Estimates, from a fitted model

Table. ML-estimated forbidden gap [eV].
SmNbSe4 1.00
RbGdSiSe4 2.84
Ag2SrP4O12 4.33
ReH7C7Cl5 2.74
Hg3.4Ni0.6CdGa2Te8 0.76
Se0.4O0.6 3.82
Ba(NaS)2 3.68
Pr3WO6Br3 (P63/m, no. 176) 3.30
H2MnGe3S8 2.80
Rb2FeLi2C5N6O2 3.43
Pr2GeHgO6 3.18
Rb2NaAlCl6 (Fm-3m, no. 225) 6.97
tellurium monoxide (TeO) 2.18
Cs2MoCu2Te4 (P42/mcm, no. 132) 1.14
nitrogen trifluoride (NF3) 9.68
BaBi2Te0.6Se3.4 0.46